Machine-learning estimates, not calculations

{"formula": "α-quartz SiO2", "sg": "P3221", "case": "interstitial Cu next to interstitial Li", "xc": "ML-HSE06", "remark": "shallow levels aren't counted", "+3/+2 thermodynamic level (from VBM) [eV]": 0.89}
{"formula": "fluorite CeO2", "case": "P_Ce-Zn_Ce complex", "xc": "surrogate HSE06", "binding energy (positive if they attract) (P_Ce(-1) + Zn_Ce(-2) → P_Ce–Zn_Ce(-3)) [eV]": 0.43}
{"formula": "2H-WSe2", "case": "Ag_W-Li_i pair", "xc": "ML-predicted HSE06", "complex binding energy, Ag_W(-1) + Li_i(+1) → Ag_W–Li_i(0) [eV]": 0.61}
{"formula": "4H-SiC", "case": "Ca_Si-P_C complex", "xc": "estimated HSE06", "binding energy (positive if they attract) (Ca_Si(0) + P_C(+1) → Ca_Si–P_C(+1)) [eV]": 0.45}
{"formula": "wurtzite GaN", "case": "nearest-neighbor pair of interstitial Fe and Sr in place of one Ga atom", "xc": "surrogate HSE06", "equilibrium binding energy at mid-gap [eV]": 0.79}
{"formula": "zinc-blende CdTe", "case": "Mo_i with charge +2", "xc": "estimated HSE06", "diffusion barrier [eV]": 0.97}
{"formula": "sinoite (Si2N2O)", "case": "K at an interstitial site paired with the Li interstitial at nearest-neighbour distance", "xc": "ML-estimated HSE06", "binding energy associated with K_i(+1) + Li_i(+1) → K_i–Li_i(+2) [eV]": -0.56}
{"formula": "beta-Si3N4", "sg": "P63/m", "case": "Ga_Si-V_N pair", "xc": "ML-estimated HSE06", "remark": "shallow levels aren't counted", "-1/-2 level relative to the VBM [eV]": 3.96}
{"formula": "wurtzite ZnO", "case": "Ti on Zn moving with a neighbouring V_Zn [0]", "xc": "estimated r2SCAN", "rate-limiting migration barrier [eV]": 1.46}
{"formula": "beta-Ga2O3", "sg": "C2/m", "case": "C substituting for O adjacent to an interstitial Ni atom", "xc": "ML-predicted HSE06", "binding energy of the +6 complex [eV]": -2.17}
{"formula": "α-Al2O3", "sg": "R-3c", "case": "sodium interstitial beside rhenium substituting for aluminum", "xc": "surrogate HSE06", "binding energy of the complex formed via Re_Al(-1) + Na_i(-1) → Re_Al–Na_i(-2) [eV]": 1.85}
{"formula": "h-BN", "sg": "P6_3/mmc", "case": "Re substituting for B next to interstitial vanadium", "xc": "ML-predicted HSE06", "binding energy E_b (positive if bound) for (Re_{B}–vanadium_{i}) (q = 0) formed from Re_{B} (q = 0) + vanadium_{i} (q = 0) [eV]": 3.51}
{"formula": "Hf0.5Zr0.5O2 in hafnia's polar orthorhombic form, with Hf and Zr in alternate (001) planes", "case": "P on Zr's site next to Ti on Hf's site", "xc": "ML-estimated HSE06", "remark": "shallow levels aren't counted", "-2/-4 thermodynamic level below the CBM [eV]": 0.52}
{"formula": "m-HfO2", "case": "tantalum at a hafnium site beside a Mo_Hf substitution", "xc": "ML-predicted HSE06", "binding energy in the neutral charge state [eV]": 0.23}
{"formula": "wurtzite AlN", "sg": "P63mc", "case": "substitutional Be on the Al sublattice paired with Fe on the Al site", "xc": "surrogate HSE06", "remark": "shallow levels aren't counted", "ε(-1/-2) − E_V [eV]": 3.94}
{"formula": "argutite (GeO2)", "case": "interstitial Cr beside Ti on the Ge site", "xc": "ML-estimated HSE06", "remark": "shallow levels aren't counted", "+3/+2 level, VBM-referenced [eV]": 1.3}
{"formula": "wurtzite BeO", "sg": "P63mc", "case": "nearest-neighbour configuration of a single H interstitial and the As_O substitutional defect", "xc": "ML-HSE06", "binding energy of the complex formed via As_O(+1) + H_i(+1) → As_O–H_i(+2) [eV]": -0.19}
{"formula": "zinc-blende SiGe", "case": "Cr_i-N_i pair, an ordered alloy", "xc": "ML-predicted HSE06", "energy lowering upon pairing, Cr_i(+1) + N_i(-1) → Cr_i–N_i(0) [eV]": 1.35}
{"formula": "zinc-blende InP", "case": "Ga at a site normally held by P next to substitutional Be on the In site", "xc": "estimated HSE06", "remark": "shallow levels aren't counted", "+3/+1 ionization level above the VBM [eV]": 0.41}
{"formula": "InGaZnO4", "sg": "P2/m", "case": "K on Ga's site next to W on In's site, an ordered alloy", "xc": "estimated HSE06", "binding energy at E_F = mid-gap [eV]": 2}
{"formula": "Cu2O", "sg": "Pn-3m", "case": "vanadium migration by the interstitial mechanism, cuprite, charge +4", "xc": "surrogate HSE", "migration barrier [eV]": 0.84}
{"formula": "ZnSe", "case": "interstitial Mn atom with charge +2, zinc-blende", "xc": "ML-predicted r2SCAN", "kinetic barrier to long-range diffusion [eV]": 0.57}
{"formula": "rutile SnO2", "sg": "P42/mnm", "case": "nearest-neighbor pair of Cd in place of one Sn atom and As substituting for O", "xc": "estimated HSE06", "remark": "shallow levels aren't counted", "thermodynamic +5/+3 level above the valence band [eV]": 0.7}
{"formula": "zinc-blende GaP", "sg": "F-43m", "case": "V_P-Cl_i pair", "xc": "ML-estimated HSE06", "binding energy with pair and constituents neutral [eV]": 2.43}